Machine-learning estimates, not calculations

When Fm-3m Au(111) on P63/mcm Zr5Ge3(0001) is calculated with ML-estimated r2SCAN+rVV10, the interface separation energy is 3.6 J/m².
We ran ML-estimated r2SCAN+rVV10 on P42/mnm IrO2(100) on Cmcm ScGe(001) and found that its interface separation energy is 4.29 J/m².
We ran ML-estimated r2SCAN+rVV10 on a bcc K(110)/orthorhombic ScGe$_{2}$(001) junction and found that its interface separation energy is 0.87 J/m².
We ran ML-estimated r2SCAN+rVV10 on a tetragonal CoGa$_{3}$(100)/cubic TaN(100) junction and found that its interface separation energy is 2.17 J/m².